Estimated by a model fitted to DFT

* SiC (space group F-43m), vanadium migration by the vacancy mechanism, 3C, on Si's site, paired with a vacancy of Si, charge 0: ML-r²SCAN migration barrier 4.99 eV
* Si, -1 state of substitutional Hf on the Si sublattice diffusing with a Si vacancy, diamond-cubic: ML-r2SCAN migration enthalpy 2.3 eV
* Y3Al5O12 (space group Ia-3d), I_int in charge state +1, garnet: ML-predicted r2SCAN long-range migration barrier 1.02 eV
* TiO2 (space group P42/mnm), F migration by the vacancy mechanism, rutile, on O's site, paired with a vacancy of O, charge +1: ML-HSE06 rate-limiting migration barrier 1.89 eV
* zinc-blende InP, Nb on In moving with a neighbouring V_In in charge state -1: ML-estimated r2SCAN migration energy 1.79 eV
* zinc-blende ZnSe, Hf(i) with charge +4: surrogate HSE06 rate-limiting migration barrier 1.82 eV